ML-r2SCAN predicts that Cu2La2Ni (space group C2/m, #12) has a predicted energy band gap of 0.0 eV. ML-r2SCAN predicts that the cobalt–silicon anti-site defect pair in Co2SiSr (space group Pnma, #62) (charge: 0) has an energy cost of swapping two nearby atoms of 1.3 eV. ML-r2SCAN predicts that KNa3O6Rh2(1 3 1) surface (space group C2/m, #12) has a surface energy of 0.8 J/m². ML-r2SCAN and r2SCAN+rVV10 gives SnSb2Te4 (space group R-3m) a low-frequency dielectric constant of 197.